Predictions of a model fitted to DFT for known or invented materials (not calculations).

Calculations on amorphous Ni57Sc28Al15 oxynitride with 38% N with ML-r²SCAN (remark: a learned potential made the glass) yield a static dielectric constant of 16.8.

With ML-HSE, we obtain for the (010) face of perovskite ScRhO$_3$ (from the bulk band edges) an ionization energy of 6.36 eV.

Calculations on the Ru (10$\bar{1}$0)/monolayer α-In$_2$Se$_3$ (octahedral In down) junction with ML-r²SCAN+rVV10 yield a unrelaxed work of separation of 3.99 J/m².

Calculations on the yttrium tantalum molybdenum oxide Y$_5$TaMo$_2$O$_{16}$ [P2$_1$/c] with ML-HSE yield a predicted band gap of 3.74 eV.

With ML-r²SCAN, we obtain for amorphous Ta63Si37 oxide (remark: a learned potential made the glass) a static dielectric constant of 11.0.

With ML-r²SCAN, we obtain for Y6PdAs2Se3 [C2/m] a plasma frequency of 2.50 eV.

Calculations on Ba$_2$Nb$_5$O$_9$ (001) deposited on Xe (111) with ML-r²SCAN+rVV10 with HSE06 band edges (remark: this method failed a lab check) yield an electron barrier of 1.48 eV.

With ML-r²SCAN+U, we obtain for SeV2O6 [C2] a hole mass of 3.7 m_e.

With ML-r²SCAN, we obtain for Cu2 Hg1 S3 Sb1 Se1 [Cm] a hole mass of 1.05 m_e.

Calculations on the point defect F$_\text{i}$ in germanium monophosphide (GeP) [C2/m] with an ML model of the study of a defect (r²SCAN+rVV10, against HSE06's band edges) (remark: further charges may be stable) yield a defect's formation energy in mid-gap, under the growth that favours it of 1.14 eV.

Calculations on a-Se$_{0.68}$Te$_{0.18}$Si$_{0.14}$ with ML-r²SCAN+rVV10 (remark: a learned potential made the glass) yield a density of 4.21 g/cm³.

Calculations on Sr0.5Pb0.5TiO3/AgTaO3 on BaTiO3(001) with an ML model of a dielectric-dependent hybrid+SOC (remark: this method failed a lab check) yield a hole barrier from the first layer into the second of 0.46 eV.